Machine-learning estimates, not calculations

| crystal | theory | work of separation (WoS) [J m⁻²] |
|---|---|---|
| Fm-3m BaF2(110) on P4/nmm SrHBr(001) | ML-predicted r2SCAN+rVV10 | 0.23 |
| CuRhO2(10-14) with a BAs(111)B overlayer | ML-predicted r2SCAN+rVV10 | 3.08 |